Estimates from a network trained on simulations for materials that may not exist (not first-principles results)

According to ML-r2SCAN, lithium metagermanate (space group #15) has a static dielectric constant of 15.
At the ML-HSE06 level, Al₂Hf₂O₇ (space group #62) shows a static dielectric constant of 17.
According to ML-r2SCAN, oxygen (space group #227) has a static dielectric constant of 5.5.
According to ML-r2SCAN, As₂O₂₇Pb₉Zr₃ (space group #194) has a static dielectric constant of 31.
According to ML-r2SCAN+U, with HSE06's ε∞, MgNiGe2O6 (space group R3) has a static dielectric constant of 10.
According to ML-r2SCAN+U, Co₁₄HfMg₃O₃₀Sn (space group #119) has a static dielectric constant of 11.
According to ML-r2SCAN+U and PBEsol+U, Ag₂MgO₂ (space group #82) has a static dielectric constant of 10.
At the ML-r2SCAN+U and HSE06 level, CsRb2PuF6 (space group P21/c) shows a static dielectric constant of 8.
At the ML-HSE06 level, LuCoAl2O6 (space group Pmn21) shows a static dielectric constant of 13.
According to ML-r2SCAN, GaNaTe₂ (space group #33) has a static dielectric constant of 9.
According to ML-r2SCAN and r2SCAN+rVV10, Al₂As₄Mg₃ (space group #58) has a static dielectric constant of 19.
According to ML-r2SCAN, Cl₃IZn₂ (space group #9) has a static dielectric constant of 5.5.
At the ML-r2SCAN level, Cs₂Po (space group #225) shows a static dielectric constant of 7.
According to ML-r2SCAN and r2SCAN+rVV10, Ge₃PbSe₄ (space group #6) has a static dielectric constant of 27.
At the ML-r2SCAN level, Al₄Ca₃O₁₀Zn (space group #29) shows a static dielectric constant of 9.
At the ML-r2SCAN+U, with HSE06's ε∞ level, GeAs3O9 (space group P4/ncc) shows a static dielectric constant of 7.
At the ML-r2SCAN level, MgNiO₁₀Zn₈ (space group #156) shows a static dielectric constant of 9.
According to ML-r2SCAN, C₄IrN₄RbSe₄ (space group #18) has a static dielectric constant of 5.7.
According to ML-r2SCAN+U, with HSE06's ε∞, F₁₈Fe₄Li₇V (space group #9) has a static dielectric constant of 8.
According to ML-r2SCAN, GaAsO4 (space group C2221) has a static dielectric constant of 5.3.
At the ML-HSE06 level, LiO₄ScSi (space group #14) shows a static dielectric constant of 10.
At the ML-r2SCAN level, H₄NiRb₂ (space group #2) shows a static dielectric constant of 6.3.
According to ML-r2SCAN, BaAl2O4 (space group P63) has a static dielectric constant of 11.
At the ML-r2SCAN and r2SCAN+rVV10 level, PoTe (space group P3221) shows a static dielectric constant of 51.